I4<sub>1</sub>/a CaWO<sub>4</sub>(001)/R-3m Sb<sub>2</sub>Te<sub>3</sub>(0001) stack
functional: ML-r2SCAN+rVV10 with HSE06 band edges
valence band offset (CaWO<sub>4</sub> relative to Sb<sub>2</sub>Te<sub>3</sub>): -3.74 eV

P-3m1 Pr<sub>2</sub>O<sub>2</sub>Se(01-11)/F-43m InAs(110) stack
functional: ML-r2SCAN+rVV10 with HSE06 band edges
remark: 4f levels left out
valence band offset (Pr<sub>2</sub>O<sub>2</sub>Se relative to InAs): -0.83 eV